This document contains no calculations or measurements, only machine-learned estimates of what each named method would give. Some random noise has been added.

The ML-predicted r2SCAN+rVV10 relaxed film-substrate work of separation for a film of Pt(111) on PdCoO2(01-12) (delafossite structure) with 6.8 atoms of Al per square nanometre at the interface (remark: this method has passed no lab check, and failed one on pairs that react) is about 2.62 J/m2.
With ML-predicted HSE06, the complex binding energy (sum of the two neutral formation energies minus that of the neutral pair) for a pair of adjacent defects in HfZrO4 (Pc) comprising substitutional Sb on the O site and one S atom in place of a host O atom is 0.3 eV.
Question: For the Cu-on-Mo substitution and a vacancy on the Mo sublattice on neighbouring sites in MoS2 (P63/mmc), what is the neutral complex binding energy in ML-predicted HSE06? Answer: 1.2 eV.
At the ML-predicted HSE06 level, the defect-pair binding energy (all species neutral, positive for attraction) for zinc-blende BAs containing Cl at a site normally held by As and substitutional Te on the As site as nearest neighbours is about 0.75 eV.
At the ML-predicted HSE06 level, the defect-pair binding energy (all species neutral, positive for attraction) for one Nb atom in place of a host Si atom directly beside the O_i defect in silicon is 1.5 eV.
System: Pt(111)/corundum-type Al2O3(11-20) with 14.1 S atoms per square nanometre between film and substrate (remark: not checked against measurements); functional: ML-predicted r2SCAN; work of adhesion (energy per area to part the interface into relaxed surfaces, leaving the impurity where the energy is lower): about 0.30 J/m2.
ML-predicted r2SCAN | Te on a host lattice site at the Ti2N/Si(001) interface (remark: an idealized interface) | interface segregation energy | -2.02 eV
The short answer is that the ML-predicted r2SCAN segregation energy per atom (most stable interface position minus a position inside the semiconductor) for the H interstitial at the interface of Cr on Si(111) (remark: an idealized interface) is about -1.2 eV.
Method: ML-predicted r2SCAN; property: relaxed separation work (lower of the values for leaving the impurity on the film or on the substrate); structure: the Pd(001)/polar orthorhombic hafnia-type ZrO2(110) interface with N impurities at 3.6e14 cm⁻² (remark: not checked against measurements); value: about 0.82 J/m².
The ML-predicted r2SCAN functional places the interfacial work of separation (both surfaces relaxed, impurity retained by the one that binds it more strongly) for Mo(110) in contact with Ru-ended RuSi(111) (caesium chloride structure) across an interface containing 1.0e15 P atoms per square centimetre (remark: not checked against measurements) at about 2.72 J/m².
